Estimated by a model fitted to DFT

[ML-predicted r2SCAN+rVV10] ruthenium(0001) bonded to MnP-type platinum silicide (011) (remark: this method has passed no lab check, and failed one on pairs that react): ideal work of separation (W_sep) = 3.82 J m⁻²
[ML-predicted r2SCAN+rVV10] tetragonal barium hydride iodide (001)/silica(100) [I-42d] interface: separation work = 0.87 J m⁻²
[ML-predicted r2SCAN+rVV10] 4H silicon carbide (0001)A/monoclinic zinc metasilicate (100) interface: separation work = 4.22 J m⁻²
[ML-predicted r2SCAN+rVV10] cubic tantalum nitride (100)/orthorhombic calcium bromide (010) interface (remark: this method failed a lab check: work of separation): separation work = 0.39 J m⁻²